Estimates, from a fitted model

# ML-estimated band gap [electronvolts]; ML-estimated total thermal conductivity [W/(m K)]
Cu<sub>0.55</sub>Ag<sub>0.4</sub>Ga<sub>0.8</sub>In<sub>0.2</sub>Te<sub>2</sub> 1.17 1.62
BaSrGeS<sub>4</sub> 3.42 1.03
Ti<sub>0.9</sub>Sb<sub>0.1</sub>O<sub>2</sub> 3.19 4.33
KV<sub>2</sub>Br<sub>3</sub>O<sub>13</sub> 2.40 1.27
RbHoBe2Cd9Se13 2.01 1.09
Rb<sub>9</sub>Bi<sub>13</sub>O<sub>24</sub> 2.75 1.41
BaSb2B2Te7 0.88 0.64
Rb<sub>2</sub>ScAgCl<sub>6</sub> 4.33 0.61